Estimated by a model fitted to DFT

Os (101̄0)/Ge₂Sb₂Te₅ (0001) interface
functional: surrogate r2SCAN+rVV10
remark: this method failed a lab check: work of separation
work of separation: 1.79 J/m²

LaZn₅ (101̄0)/V (111) interface
functional: surrogate r2SCAN+rVV10
work of separation: 3.65 J/m²

Cu₃TaSe₄ (110)/GaP (110) interface
functional: surrogate r2SCAN+rVV10
work of separation: 0.87 J/m²

MgCu₂ (110)/CaSe (100) interface
functional: surrogate r2SCAN+rVV10
remark: this method failed a lab check: work of separation
work of separation: 1.14 J/m²

Pm-3m PrMg(111) on P42/mnm TaO2(100)
functional: surrogate r2SCAN+rVV10
work of separation: 2.66 J/m²

ScTaO₄ (010)/BeSe (110) interface
functional: surrogate r2SCAN+rVV10
work of separation: 0.9 J/m²

NbN (110) (rock salt type)–Ag (001) interface
functional: surrogate r2SCAN+rVV10
remark: this method has passed no lab check, and failed one on pairs that react
work of separation: 2.2 J/m²

NbPd₃ (101)/LaCu₂ (101̄0) interface
functional: surrogate r2SCAN+rVV10
work of separation: 4.26 J/m²